Surrogate-model predictions

Nb6C5 (11-1) on a Ta3AlC2 (0001) substrate; ML-r2SCAN+rVV10; work of separation W_sep 4.15 J/m2
Pm-3m NdCd(110) on P3121 GeO2(10-10); ML-r2SCAN+rVV10 (remark: this method failed a lab check: work of separation); work of separation W_sep 3.24 J/m2
AuZn (110) on a cubic HfO2 (110) substrate; ML-r2SCAN+rVV10 (remark: this method failed a lab check: work of separation); work of separation W_sep 1.2 J/m2
CoSn2 (110) on a ScPt (110) substrate; ML-r2SCAN+rVV10; work of separation W_sep 2.26 J/m2